Surrogate-model predictions

Q: What does ML-predicted HSE06 give for yttrium substituting for germanium beside substitutional indium on the germanium sublattice in quartz-type GeO2?
A: The binding energy for all-neutral constituents is 1.18 eV.

Task: estimate the ML-estimated HSE06 result for a complex of carbon at a cerium site and a nickel atom at an interstitial site in ceria (CeO2) [Fm-3m].
Answer: pair binding energy (C_Ce(-2) + Ni_i(0) → C_Ce–Ni_i(-2)) 2.34 eV

Task: estimate the ML-predicted HSE06 result for the nearest-neighbour configuration of an interstitial Cu atom and a single Sc atom replacing Ga in hexagonal GaN.
Answer: neutral-state association energy 0.32 eV

Task: estimate the ML-estimated HSE06 result for Ni on Ti's site next to interstitial Co in anatase TiO2 [I41/amd] (remark: shallow levels aren't counted).
Answer: position of the 0/-1 level above the VBM 3.06 eV

Task: estimate the ML-estimated HSE06 result for the nearest-neighbour configuration of one Li atom in an interstitial position and Nb on the Si sublattice in α-quartz SiO2.
Answer: fixed-charge binding energy for Nb_Si(0) + Li_i(+1) → Nb_Si–Li_i(+1) 0.27 eV

Task: estimate the ML-HSE06 result for molybdenum replacing a copper atom next to substitutional tin on the copper sublattice in cuprite Cu2O (remark: shallow levels aren't counted).
Answer: position of the +1/0 level above the VBM 1.2 eV

Task: estimate the estimated HSE06 result for a complex of Mn replacing a Zr atom and a Sn_Zr substitution in monoclinic ZrO2.
Answer: binding energy for E_F pinned at the host's own trapped hole's level 0.03 eV

Q: What does estimated HSE06 give for the Ca_Ga-F_As pair in zinc-blende GaAs?
A: The energy lowering upon pairing, Ca_Ga(-1) + F_As(0) → Ca_Ga–F_As(-1) is 1.39 eV.